Formula & Symmetry & Case & Method & Remark & Ionization energy [eV] \\
\hline
HgZnNi2F8 (021) & Cmmm & from the bulk band edges & ML-HSE06 hybrid DFT & - & 8.87 \\
BeSc2S4 (20-1) & C2/m & from the bulk band edges & ML-r2SCAN meta-GGA & - & 6.14 \\
FeGa2N3 & Cmc21 & (100) surface, from the bulk band edges & ML-HSE06 hybrid DFT & - & 6.14 \\
BaO2 (201) & Pnma & from the bulk band edges & ML-HSE06 hybrid DFT & - & 4.25 \\
LaCrSO6 (0001) & P-31c & from the bulk band edges & ML-HSE06 hybrid DFT & - & 4.49 \\
SrZrB2S6 (8-3-52) & R-3 & from the bulk band edges & ML-HSE06 hybrid DFT & - & 6.87 \\
InO(PO4) & Cc & (010) surface, from the bulk band edges & ML-r2SCAN+U & - & 8.94 \\
Sr2H2Te3 (20-1) & C2/m & from the bulk band edges & ML-HSE06 hybrid DFT & - & 5.00 \\
LiMgBS3 (001) & Pnma & from the bulk band edges & ML-r2SCAN meta-GGA & - & 6.46 \\
Y3AsS6 (10-1) & P21/m & from the bulk band edges & ML-r2SCAN+rVV10 & - & 5.66 \\
Zn2GeO3 (100) & Pma2 & from the bulk band edges & ML-r2SCAN meta-GGA & - & 5.89 \\
SrMo(PO4)2 (110) & P-1 & from the bulk band edges & ML-r2SCAN+U & - & 6.53 \\
MgO2 (112) & I4/mmm & from the bulk band edges & ML-r2SCAN meta-GGA & - & 5.85 \\
RbDy(SO4)2·H2O (010) & P21/c & from the bulk band edges & ML-r2SCAN meta-GGA & 4f levels left out & 7.63 \\
ZrOTe & P4/nmm & (001) surface, from the bulk band edges & ML-HSE06 hybrid DFT & - & 5.51 \\
Ho3MnSiS7 & P63 & (11-20) surface, from the bulk band edges & ML-HSE06 hybrid DFT & 4f levels left out & 4.29 \\